Machine-learning estimates, not calculations

## 3C-SiC (F4̄3m), Co interstitial migration, charge state +1
estimated DFT (r2SCAN) results
migration barrier: 2.69 eV